| crystal | space group | case | functional | remark | result |
|---|---|---|---|---|---|
| film of crystalline LuC on a-HfSiO4 | - | - | ML-DFT (r2SCAN) | a learned potential made the glass | unrelaxed work of separation 2.95 J/m^2 |
| calcium arsenide (Ca3As2) | P-3m1 | - | ML-r2SCAN+rVV10 | without LO-TO splitting | highest-frequency Γ mode without LO–TO splitting 228 cm⁻¹ |
| monolayer HfS2 on Ti(0001) | - | - | ML-r2SCAN+rVV10 | - | unrelaxed work of separation W_sep 3.16 J/m^2 |
| radium titanium oxide (RaTiO3) | R3m | oxygen vacancy hopping, ion charge: -2, path: the easiest | ML-HSE06 on a learned potential's paths | - | migration barrier 0.55 eV |